A machine-learned model estimated all of the following values to approximate the stated functional; they are not calculations or measurements. Some random noise has been added.

The surrogate r2SCAN number for the work of separation of the interface between Bi(0001) and HfSi2(111) (C49 structure) containing H at 2.00 monolayer coverage (remark: not checked against measurements) is about 0.04 J/m².
When the nearest-neighbour configuration of Cl on the Se sublattice and the Sb_Zn substitutional defect in zinc-blende ZnSe is treated with surrogate HSE06, the pair dissociation energy (energy needed to split the neutral pair into isolated neutral defects) is 1.9 eV.
In the surrogate r2SCAN+rVV10 description of CuPd(110) bonded to tetragonal zirconia-type HfO2(101) with 13.4 atoms/nm² of S in between (remark: this method failed a lab check: a work of adhesion's change between two substrates), the separation energy per unit area (after relaxation, impurity kept on the side that minimizes the energy) is about 0.61 J/m2.
Property: relaxed adhesion energy (work per area to split the interface, minimized over which surface keeps the impurity); system: Mo(110) on LaOCl(001) (matlockite structure) with 0.42 ML of C between them (remark: this method failed a lab check: a work of adhesion's change between two substrates); surrogate r2SCAN+rVV10 value: 0.5 J/m².
